Machine-learning estimates, not calculations

{"formula": "3C-SiC", "sg": "F-43m", "case": "Ga on C's site next to Ta on Si's site", "xc": "ML-estimated HSE06", "remark": "shallow levels aren't counted", "transition level above valence band (+2/+1) [eV]": 0.19}
{"formula": "monoclinic HfO2", "sg": "P21/c", "case": "Mg on Hf's site next to Te on O's site", "xc": "ML-predicted HSE06", "remark": "shallow levels aren't counted", "transition level above valence band (+4/+2) [eV]": 1.39}